Ba-Ta-Nb-V compound Ba₄Ta₉Nb₁₂V₃ (Pba2) / ML-DFT (r2SCAN) / B0 59 GPa